Note: every value here is a machine-learned estimate of the named method's result; none was calculated or measured. Some random noise has been added.

Applied to ZnO containing substitutional Mg on the Zn site and a single Pd atom replacing Zn as nearest neighbours, estimated HSE06 gives the binding energy (separated minus paired, all defects neutral) as 0.8 eV.
At the estimated HSE06 level, the binding energy (energy released when two neutral defects form a neutral pair) for SiGe (F-43m) with a single C interstitial sitting right next to one In atom in place of a host Si atom is 0.8 eV.
We report the estimated HSE06 pair binding strength (energy by which the neutral pair lies below its separate neutral constituents) for one Cu atom in place of a host Mg atom and Sb at a site normally held by O side by side in MgO as about 1.5 eV.
Next is interstitial Pt adjacent to a substitutional Co atom in germanium, where estimated HSE06 puts the complex binding energy (sum of the two neutral formation energies minus that of the neutral pair) at about 1.34 eV.
For the Ni(111)/TaN-ended TaN(11-21) (ε-TaN structure) junction incorporating N at a coverage of 0.10 ML (remark: not checked against measurements), we find the estimated r2SCAN relaxed work of separation (cost per unit area of detaching the film, with the impurity on the more favourable face) to be 3.1 J/m2.
For a complex of an added Mo atom on top of the layer and the W vacancy at nearest-neighbour separation in monolayer WS2, the binding energy (separated minus paired, all defects neutral) at the estimated HSE06 level of theory is about 7.4 eV.
For the amorphous Ta0.8Zr0.2O2.4/SiGe3(001) interface with Ag at an interstitial site (remark: an idealized interface; a learned potential made the glass), estimated r2SCAN gives the segregation energy per dopant atom as -1.5 eV.
The estimated HSE06 prediction for the neutral complex binding energy of a defect pair in Sc2O3 with a single Pt interstitial next to one Sb atom in place of a host O atom is 4.3 eV.
For an empty O lattice site as a nearest neighbour of the In-on-Si substitution in hafnon, HfSiO4, the estimated HSE06 neutral-pair binding energy is 5.5 eV.
For the solute segregation energy (energy with the dopant at its preferred interface site less that with it in the semiconductor) of one Mn atom in an interstitial position where amorphous TiO2 meets Si(001) (remark: an idealized interface; a learned potential made the glass), estimated r2SCAN yields about 0.1 eV.
Checked the estimated HSE06 trap binding energy (last interstitial only, all species neutral, positive if trapped) for interstitial Ni bound to the Se4V cluster in germanium and got 1.5 eV.
If estimated r2SCAN is used for an extra Sc atom between lattice sites at the interface of YSi on SiGe(001) (remark: an idealized interface), the resulting interfacial dopant segregation energy is -1.9 eV.
Evaluating the pair binding energy (energy of the isolated neutral defects minus that of the neutral pair) for a defect pair in Si with an interstitial Nb atom next to a substitutional La atom with estimated HSE06 gives 2.5 eV.
The table lists the estimated r2SCAN work of adhesion (energy per area to part the interface into relaxed surfaces, leaving the impurity where the energy is lower) for a film of Cu(111) on TaN-ended ε-TaN-type TaN(11-21) with 4.3e14 atoms/cm² of P at the interface (remark: not checked against measurements) as 2.1 J/m2.
With estimated r2SCAN+rVV10, the work of adhesion (energy per area to part the interface into relaxed surfaces, leaving the impurity where the energy is lower) for Al-ended γ-LiAlO2-type LiAlO2(101) coated with Co(0001), with an amount of Cl equivalent to 0.31 ML at the boundary (remark: this method failed a lab check: a work of adhesion's change between two substrates) is 0.4 J/m2.
Estimated HSE06 | germanium containing Ti on a host lattice site and the Ge vacancy as nearest neighbours | complex binding energy (sum of the two neutral formation energies minus that of the neutral pair) | about 1.7 eV
For SnO2 with Te at a site normally held by O sitting right next to substitutional Na on the Sn site (remark: all defects neutral), the defect-pair binding energy expected from estimated HSE06 is 6.24 eV.
As for the SeSb3V cluster in Si, the total binding energy (energy released on assembling the neutral cluster from isolated neutral defects) with estimated HSE06 comes out at 7.4 eV.
